Learned estimates of DFT results for materials that may not exist.

Within ML-r²SCAN, LaCo$_{7}$F$_{12}$ (R$\bar{3}$, no. 148) is found to have an atomisation energy per atom including spin-orbit effects of 4.4 eV per atom.
Within ML-r²SCAN, BaPtSnSi2 (I4mm) is found to have an atomisation energy per atom including spin-orbit effects of 4.5 eV per atom.
MoNi2Pt (Cmcm) was studied in ML-r²SCAN, where its atomisation energy per atom including spin-orbit effects equals 5.1 eV per atom.
Ir$_{2}$YLa$_{3}$ (C2/m, no. 12) was studied in ML-r²SCAN, where its atomisation energy per atom including spin-orbit effects equals 5.4 eV per atom.
niobium dioxyfluoride (C2/c, no. 15) was studied in ML-r²SCAN, where its atomisation energy per atom including spin-orbit effects equals 6.3 eV per atom.
Within ML-r2SCAN+rVV10, Y2TeS (P63/mmc) is found to have an atomisation energy per atom including spin-orbit effects of 5.5 eV per atom.
Within ML-r²SCAN, Er2CuAl3 (R-3m) is found to have an atomisation energy per atom including spin-orbit effects of 4.3 eV per atom.
Within ML-r²SCAN, AlRu$_{5}$Ti$_{4}$ (P4/mmm, no. 123) is found to have an atomisation energy per atom including spin-orbit effects of 6.1 eV per atom.